Surrogate-model predictions

N migration by the interstitial mechanism in SiC in F-43m (3C, charge -1) was studied in ML-predicted r2SCAN, where its migration barrier equals 2.1 eV.
Nickel interstitial migration in rutile TiO2 (+1 charge state) was studied in ML-estimated HSE06, where its migration barrier equals 0.43 eV.
Fe migration by the interstitial mechanism in HfO2 in P21/c (monoclinic, charge 0) was studied in estimated r2SCAN, where its migration barrier equals 2.33 eV.
Within surrogate r2SCAN, diffusion of the C_Si-V_Si complex in diamond-cubic Si (-2 charge state) is found to have a migration barrier of 2.55 eV.